1. BiCu$_{2}$O$_{3}$ (P2$_{1}$/m, no. 11): ML-r2SCAN+U shear modulus G 23.2 GPa
2. Au$_{6}$AlSn (C2/m, no. 12): ML-DFT (r2SCAN) shear modulus G 16.7 GPa
3. Y$_{6}$Sc$_{19}$Ir$_{11}$Ru (P6$_{3}$/m, no. 176): ML-DFT (r2SCAN) shear modulus G 32.4 GPa
4. PtSb$_{40}$Au$_{15}$ (P1, no. 1): ML-DFT (r2SCAN) shear modulus G 26.6 GPa
5. tellurium(II) iodide (TeI$_{2}$) (Pnnm, no. 58): ML-DFT (r2SCAN) shear modulus G 4.55 GPa
6. NdCuTe$_{2}$ (P2$_{1}$/c, no. 14): ML-DFT (r2SCAN) shear modulus G 27.4 GPa
7. MgGa$_{6}$GeAs$_{8}$ (P3, no. 143): ML-DFT (r2SCAN) shear modulus G 40.6 GPa
8. MnZnAu$_{6}$ (C2/m, no. 12): ML-DFT (r2SCAN) shear modulus G 25.2 GPa
9. BaIn$_{2}$Ru$_{3}$PtAl$_{2}$ (P4/nmm, no. 129): ML-DFT (r2SCAN) shear modulus G 40.2 GPa
10. V$_{2}$W$_{3}$O$_{14}$ (P1, no. 1): ML-DFT (r2SCAN) shear modulus G 45.6 GPa
11. MgSi$_{4}$O$_{8}$ (F$\bar{4}$3m, no. 216): ML-DFT (r2SCAN) shear modulus G 52 GPa
12. In$_{3}$Ga$_{2}$NiSn$_{3}$Pt (P3, no. 143): ML-DFT (r2SCAN) shear modulus G 22.6 GPa
13. CuCo(CO3)2 (P-1): ML-r2SCAN+U shear modulus G 51 GPa
14. Ta$_{10}$Fe$_{15}$Re$_{3}$W$_{8}$ (Imm2, no. 44): ML-DFT (r2SCAN) shear modulus G 114 GPa
15. Y3Au2Ga4 (C2/m): ML-DFT (r2SCAN) shear modulus G 54 GPa
16. Ba3Nb2Bi7Mo3 (I4/mmm): ML-r2SCAN+rVV10 shear modulus G 24.7 GPa